Estimated by a model fitted to DFT

crystal	symmetry	case	theory	remark	result
c-BAs	-	phosphorus at an arsenic site beside a chlorine atom occupying an arsenic site	estimated HSE06	shallow levels aren't counted	transition level above valence band (+2/+1) 0.6 eV
β-Ga2O3	C2/m	nearest-neighbour pair of the Mn_i defect and Al on the Ga sublattice	ML-estimated HSE06	shallow levels aren't counted	distance of the +2/+1 level below the conduction band 1.53 eV
alpha-Al2O3	R-3c	one C atom in place of a host Al atom immediately neighbouring Ta substituting for Al	ML-predicted HSE06	-	binding energy at E_F = the valence band's top -0.3 eV
wurtzite AlN	-	interstitial Fe next to interstitial Mn	surrogate HSE06	shallow levels aren't counted	0/-1 level, VBM-referenced 5.46 eV
bixbyite In2O3	-	+2 state of the interstitial Hf atom	ML-estimated HSE06	-	migration enthalpy 2.04 eV
anatase TiO2	-	P_Ti-Cu_i complex	surrogate HSE06	-	binding energy associated with P_Ti(+1) + Cu_i(+1) → P_Ti–Cu_i(+2) 0.35 eV
SiC	F-43m	migration of interstitial As, 3C, charge +2	ML-predicted r2SCAN	-	diffusion barrier 2.74 eV
hexagonal GaN	-	Ni_i defect and an extra Ga atom between lattice sites on neighbouring sites	ML-predicted HSE06	-	equilibrium binding energy at mid-gap 0.24 eV
monoclinic HfO2	-	P on O's site next to Sc on Hf's site	surrogate HSE06	shallow levels aren't counted	+4/+2 level below the conduction band minimum 3.51 eV
silicon	-	Ag_Si-V_Si complex	surrogate HSE06	-	pair binding energy at total charge -2 3.02 eV
MoS2	P63/mmc	W_int in charge state +2, bulk 2H	ML-HSE06	-	migration enthalpy 1.36 eV
InGaAs2	-	B on interstitial sites carrying total charge -1, ordered zinc-blende	ML-estimated r2SCAN	-	activation energy for migration 0.97 eV